These calculated values have been blurred a little, so none is exact.

Entry for Cr_i diffusion in β-trisilicon tetranitride (doubly positive, unpaired electrons: 4): approximate DFT-HSE06 migration barrier Em in the [0 0 1] direction = about 0.37 eV.
Using approximate DFT-r2SCAN, we find that the shift of the VBO and CBO (AlAs − GaAs) for the P-on-As substitutional defect at the interface of AlAs on (001)-oriented GaAs (incorporated dose: 0.78x10^14 at/cm2) is -0.02 eV.
For osmium in aluminum at 650 K, approximate DFT-r2SCAN gives the GB segregation free energy as -0.66 eV.
With exchange and correlation described by approximate PBE0, the association energy for (Y_Hf-Y_Hf)²⁺ formed from Y_Hf¹⁺ + Y_Hf¹⁺ (positive if bound) for Y on Hf's site next to Y on Hf's site in HfZrO4 (Pc, an ordered alloy) (remark: the host may rearrange around Y_Hf–Y_Hf(+2); the host may rearrange around Y_Hf(+1)) is about 1.0 eV.
